monoclinic As2SeS2 in No. 14
functional: ML-r2SCAN+D4
elastic shear modulus: 12.9 GPa

monoclinic Sc2V2O7 in No. 8
functional: ML-r2SCAN+U and HSE06
clamped-ion dielectric permittivity ε(∞): 4.76